Estimated by a model fitted to DFT

estimated r2SCAN+rVV10 gives Fm-3m TiN(100)/P2₁3 FeSi(100) (remark: this method failed a lab check: work of separation) an interfacial work of separation of 3.4 J/m^2. estimated r2SCAN+rVV10 gives Pm-3m Ba₃SnO(100)/Fd-3m ZrW₂(110) an interfacial work of separation of 2.2 J/m^2. estimated r2SCAN+rVV10 gives Fm-3m Co2MnAl(100) on Fm-3m VN(100) an interfacial work of separation of 4.4 J/m^2. estimated r2SCAN+rVV10 predicts that P-6m2 MoP(10-10)/P-4m2 AlInAs₂(112) [zincblende (110)] (remark: this method failed a lab check: work of separation) has an interfacial work of separation of 1.2 J/m^2. estimated r2SCAN+rVV10 predicts that P-3m1 Ba₅Ta₄O₁₅(0001)/P-3m1 TiS₂(0001) has an interfacial work of separation of 0.4 J/m^2. estimated r2SCAN+rVV10 gives a Cu₃Au(111)/Si-terminated W5Si3-type Mo₅Si₃(110) stack (remark: this method has passed no lab check, and failed one on pairs that react) an interfacial work of separation of 2.7 J/m^2. estimated r2SCAN+rVV10 predicts that Fm-3m NdSb(100) on Fm-3m NbN(100) has an interfacial work of separation of 1.3 J/m^2. estimated r2SCAN+rVV10 predicts that Cmcm YSi(001)/P6₃/mmc Zr(10-10) has an interfacial work of separation of 2.9 J/m^2.